A fitted model's guesses (not simulated directly)

Q: What does ML-r2SCAN give for Tl9In3Fe4Cu8 [Immm]?
A: The shear modulus is 19.5 GPa.

Q: What does ML-HSE06 give for Na6NiBr8 [R-3m]?
A: The predicted band gap is 3.95 eV.

Q: What does ML-HSE06 with spin–orbit coupling give for the MgZnO (Mg fraction 0.25)/InGaN (In fraction 0.125) heterojunction, coherently strained to (0001)-oriented Al0.1875Ga0.8125N (remark: this method failed a lab check)?
A: The electron barrier from the first layer into the second is -0.35 eV.

Q: What does ML-r2SCAN give for Ca5Ta2RhIO15 [P-31c]?
A: The mean electron mass is 3.1 m_e.

Q: What does ML-r2SCAN give for a-ZrO2 with a crystalline Ta3HfC4 overlayer, with 2 interfacial O atoms per nm² (remark: a learned potential made the glass)?
A: The unrelaxed work of separation is 4.13 J/m².

Q: What does ML-r²SCAN+rVV10 give for K2Ag2HfSe4 [C222]?
A: The energy of formation is -1.09 eV/atom.

Task: estimate the ML-r2SCAN result for Sr3Lu2Sc2Cu2S2O7 [I-4].
Answer: energy of formation -2.86 eV/atom

Q: What does ML-r2SCAN give for Y2IrIn8 [P4/mmm]?
A: The predicted band gap is 0.00 eV.

Q: What does ML-r²SCAN and HSE06 give for SrLiCoO3 [C2/m]?
A: The static permittivity is 14.3.

Q: What does ML-r2SCAN give for Ti3AlC2 on ZnO(000-1)?
A: The interface energy is -4.75 J/m².

Task: estimate the ML-r²SCAN with HSE06 band edges result for Br substituting for O in TmMoO4F [C2/m] (Δμ at the growth limit of lowest defect ΔHf) (remark: further charges may be stable).
Answer: formation energy with Fermi level in mid gap 1.12 eV

Task: estimate the ML-r²SCAN+U+rVV10 result for CuFe2GeHf2O4F12 (100) [C2/c].
Answer: ionization energy 8.43 eV

Task: estimate the ML model of a learned potential result for non-crystalline Ga–Sb–Se (7 at.% Ga, 15 at.% Sb and 78 at.% Se).
Answer: density 4.71 g/cm³

Q: What does ML-r²SCANh give for strontium metavanadate [C222] (remark: without LO-TO splitting)?
A: The top optical phonon is 1003 cm-1.

Task: estimate the ML-r²SCAN on a learned potential's paths result for interstitial S diffusion in Fe2AsS3 [Pm] (path: the easiest).
Answer: migration barrier 0.60 eV

Q: What does ML-r2SCAN give for SrCrSnAs2 [P4/nmm]?
A: The shear modulus is 27.0 GPa.

Q: What does ML-r²SCAN+rVV10 give for Si-ended Ti3SiC2(0001) covered by Au(111) (remark: this method failed a lab check)?
A: The work of separation is 2.61 J/m².

Q: What does ML-r²SCAN with HSE06 band edges give for Gd substituting for Sr in Sr5As3O12F [P63/m] (Δμ at the growth limit of lowest defect ΔHf) (remark: further charges may be stable)?
A: The formation energy with Fermi level in mid gap is -0.36 eV.

Task: estimate the ML-r2SCAN result for ZrTa2B4As2 [Immm].
Answer: bulk modulus 153 GPa

Task: estimate the ML-r2SCAN result for RbGdPdO3 [C2/m] (at 300 K).
Answer: isotopically pure lattice thermal conductivity 3.7 W/(m K)

Task: estimate the ML-r²SCAN+rVV10 with HSE06 band edges result for the Pnma MoO3(100)/Pm-3m ScF3(110) interface.
Answer: valence offset (film less substrate) 1.91 eV

Q: What does ML-r²SCAN with hybrid band edges give for a-Ti0.7Zn0.3O1.7 deposited on 4H-SiC (remark: a learned potential made the glass; this method failed a lab check)?
A: The electron barrier is -0.23 eV.

Q: What does ML-r2SCAN give for the (20-21) surface of ZrTiAsP [P-6m2]?
A: The work function is 3.87 eV.

Q: What does ML-r²SCAN+rVV10 give for LaPt4Ga6 (11-20) [P-6m2]?
A: The work function is 4.30 eV.

Q: What does ML-r2SCAN give for La10Ga3As3 [P-62m]?
A: The plasma frequency is 1.56 eV.

Q: What does ML-r²SCAN+U give for K6MnF12 [R-3]?
A: The predicted band gap is 0.16 eV.

Task: estimate the ML model of a dielectric-dependent hybrid with spin–orbit coupling result for the KTaO3/Sr0.5Pb0.5HfO3 heterojunction, coherently strained to (001)-oriented PbHfO3 (remark: this method failed a lab check).
Answer: hole barrier from the first layer into the second -0.69 eV

Task: estimate the ML-r²SCAN+rVV10 result for TaN-ended ε-TaN-type TaN(0001) covered by Ce(001) (remark: this method failed a lab check).
Answer: work of separation 3.98 J/m²

Q: What does ML-r²SCAN+rVV10 give for YIn2CrS6 [R3] (remark: without LO-TO splitting)?
A: The top optical phonon is 343 cm-1.

Task: estimate the ML-r²SCAN+rVV10 result for monolayer MoTe2 on TiS2.
Answer: unrelaxed work of separation 0.32 J/m²

Q: What does ML-r2SCAN give for a neutral vacant Zn site in Zn2Ge5N8 [Cmc21] (Zn-rich regime)?
A: The defect formation energy is 4.88 eV.

Q: What does ML-r²SCAN+rVV10 give for non-crystalline Hf–Te–S (11 at.% Hf, 23 at.% Te and 66 at.% S) (remark: a learned potential made the glass)?
A: The Young's modulus is 20.2 GPa.